## Sr2CoH6 in Fm-3m, (111) surface
ML-DFT-r2SCAN results
electron work function: 1.69 eV

## Si0.09375Ge0.90625/AlP on In0.125Ga0.875As(001)
ML-HSE06 + SOC results
remark: this method failed a lab check
valence-band offset (Si0.09375Ge0.90625 minus AlP): 1.42 eV

## palladium ditelluride (0001) contact on barium selenide (100)
ML-r2SCAN+rVV10 with HSE06 band edges results
remark: this method failed a lab check
n-SBH: 1.87 eV

## CuPd(110)/indium oxide (11−20) (corundum structure) interface
ML-r2SCAN+rVV10 results
remark: this method failed a lab check
separation work: 1.59 J m⁻²

## CsMoO3Cl in Pnma, orthorhombic
ML-DFT-r2SCAN results
remark: without LO-TO splitting
highest-frequency Γ mode without LO–TO splitting: 989 1/cm

## R-3 Y6WO12(10-11) on R-3c LaAlO3(10-14)
ML-r2SCAN+rVV10 with HSE06 band edges results
valence-band offset (Y6WO12 minus LaAlO3): -0.15 eV

## NaBaAsTe3(0001) surface in P-3, trigonal
ML-DFT-r2SCAN results
specific surface energy: 0.18 J m⁻²

## Zr13B3WN5(110) surface in I-42m, tetragonal
ML-DFT-r2SCAN results
electron work function: 3.28 eV

## palladium(111)/Ti-terminated titanium tin carbide (0001) (211 MAX type) interface
ML-r2SCAN+rVV10 results
remark: this method failed a lab check
separation work: 5.64 J m⁻²

## La2SnF8 in C2/m, (11-2) surface, from the bulk band edges
ML-DFT-r2SCAN results
E_vac − E_VBM: 6.55 eV

## melt-quenched amorphous Si39Se39As22
ML-r2SCAN+rVV10 results
remark: a learned potential made the glass
mass per unit volume: 3.51 g/cc

## monolayer PdSe2 on Y(10-10)
ML-r2SCAN+rVV10 with HSE06 band edges results
remark: this method failed a lab check
n-SBH: 1.17 eV

## MgAs2N4 in R-3, rhombohedral, As_N + N_As antisite pair, charge: 0
ML-DFT-r2SCAN results
defect formation energy E_form of a closely spaced antisite pair: 5.32 eV

## P4/nmm CaHCl(001) on C2/c Li3TaO4(001)
ML-r2SCAN+rVV10 with HSE06 band edges results
valence-band offset (CaHCl minus Li3TaO4): 0.54 eV

## Si0.46875Ge0.53125/In0.25Al0.75As0.875Sb0.125 on In0.875Al0.125P(001)
ML-HSE06 + SOC results
remark: this method failed a lab check
valence-band offset (Si0.46875Ge0.53125 minus In0.25Al0.75As0.875Sb0.125): 0.55 eV

## Y2Ge in Ima2, orthorhombic
ML-DFT-PBEsol results
shear modulus of elasticity: 39.1 GPa

## HfZn2/6H-SiC(0001) contact
ML-r2SCAN with HSE06 band edges results
remark: this method failed a lab check
n-SBH: 0.75 eV

## Ba3CoPu2O9 in P1, triclinic
ML-r2SCAN0 results
high-frequency dielectric constant: 4.43

## SrMg3(BO3)2F2 in P-3, trigonal, B_Mg + Mg_B antisite pair, charge: 0
ML-DFT-r2SCAN results
defect formation energy E_form of a closely spaced antisite pair: 3.22 eV

## UV2O6 in P-1
ML-DFT-HSE06 results
predicted E_gap: 1.75 eV

## melt-quenched amorphous SiO2-MgO-Sc2O3 (molar ratio 54.2:32.8:13)
an ML model of a learned potential results
density (d): 2.82 g/cc

## melt-quenched amorphous Al2O3-BaO (molar ratio 46:54)
ML-r2SCAN with HSE06's shift results
remark: a learned potential made the glass; this method failed a lab check
predicted Tauc bandgap Eg: 5.18 eV

## N4FeGa in P4/mcc, tetragonal
ML-DFT-r2SCAN results
formation energy from the elements: 0.18 eV per atom

## gallium arsenide/gallium phosphide heterostructure on GaAs(001)
ML-HSE06 + SOC results
remark: this method failed a lab check
conduction-band offset (GaP minus GaAs): 0.02 eV

## Sc2MnAu in Fm-3m, (210) surface
ML-DFT-r2SCAN results
specific surface energy: 1.40 J m⁻²

## Zr2Zn2Al(151) surface in Cmmm, orthorhombic
ML-DFT-r2SCAN results
specific surface energy: 1.82 J m⁻²

## melt-quenched amorphous S43Ge23As19Ga15
ML-DFT-HSE06 results
remark: a learned potential made the glass
predicted band gap Eg excluding band-tail states: 2.12 eV

## NaPtHg in F-43m, cubic
ML-r2SCAN, quasi-harmonic to first order results
direction-averaged linear expansion coefficient αL(300 K) computed with the r2SCAN functional: 21.4 10⁻⁶/K

## melt-quenched amorphous Ta0.75Si0.25O1.29N0.72
an ML model of a learned potential results
density (d): 6.09 g/cc

## AgMg(110)/Ti-terminated lead titanate (100) (tetragonal perovskite type) interface
ML-r2SCAN+rVV10 with HSE06 band edges results
n-SBH: 0.37 eV

## Ga2Pb2O7 in P63, hexagonal, V(O) migration, ion charge: -2, path: the easiest
ML-r2SCAN on a learned potential's paths results
migration barrier: 0.72 eV

## HfSn3O8(201) surface in Cmmm, orthorhombic, from the bulk band edges
ML-DFT-HSE06 results
E_vac − E_VBM: 8.61 eV